ML estimates (not first-principles results)

Calculations on Cs2Ba2Te3 (I4/mmm) with ML-r²SCAN and r²SCAN+rVV10 yield a static ε<sub>r</sub> of 10.

With ML-DFT-HSE06, we obtain for CaLaCuTe<sub>3</sub>(20-1) (P2<sub>1</sub>/m) (from the bulk band edges) an E<sub>vac</sub> − E<sub>VBM</sub> of 5.3 eV.

With ML-DFT-r2SCAN, we obtain for TlBe<sub>2</sub>(BO<sub>3</sub>)F<sub>2</sub> (R32) (remark: without LO-TO splitting) a top zone-centre optical mode of 1285 cm⁻¹.

With ML-DFT-r2SCAN, we obtain for Al<sub>2</sub>Bi<sub>6</sub>Cl<sub>6</sub>O<sub>7</sub> (P6<sub>3</sub>mc) an electron band mass of 0.9 mₑ.

With ML-r²SCAN with hybrid band edges, we obtain for amorphous ZrTiO4 on Si (remark: a learned potential made the glass; this method failed a lab check) a CBO (barrier for electrons) of 0.4 eV.

Calculations on Cl at the O position in BaZn<sub>2</sub>(AsO<sub>4</sub>)<sub>2</sub> (P2<sub>1</sub>/c) with ML-DD-RSH-CAM (remark: further charges may be stable) yield a (-1/0) thermodynamic transition level above the valence band edge of 5.5 eV.

Calculations on CuGe<sub>32</sub>Si<sub>31</sub> (P-43m) with ML-DFT-r2SCAN yield a shear modulus of 54 GPa.

Calculations on a neutral N vacancy in Sr3TaN4 (Pm-3m) (N-rich) with ML-DFT-r2SCAN yield a formation energy of -0.8 eV.

With ML-DFT-r2SCAN, we obtain for Ca<sub>2</sub>Pt<sub>3</sub>Al<sub>9</sub> (Cmcm) a heat of formation of -0.9 eV/atom.

Calculations on a H interstitial in In(SO<sub>3</sub>)(OH) (P-1) with ML-DFT-HSE06 (remark: further charges may be stable) yield a (-1/0) thermodynamic transition level above the valence band edge of 3.7 eV.

With ML-r²SCAN+U, we obtain for LiMn(SeO4)(OH) (P21/c) a predicted band gap E<sub>g</sub> of 2.8 eV.

Calculations on the Ru(0001)/Ti-ended Ti<sub>2</sub>AlN(0001) interface with ML-r²SCAN+rVV10 (remark: this method failed a lab check) yield a work of separation of 6.1 J/m².